Estimated by a model fitted to DFT

R3m indium monoselenide (0001) on top of I4<sub>1</sub>/amd Mg<sub>2</sub>NF(001) by ML-r2SCAN+rVV10 → work of separation 0.36 J/m²